{"compound": "Ag2 Co1 Cu1 F6", "space_group": "P2_1/c, #14", "method": "ML-HSE06", "predicted E_gap [eV]": 2.70}
{"compound": "Sr3MgSi2O8", "space_group": "C2/c", "method": "ML-HSE06", "predicted E_gap [eV]": 6.71}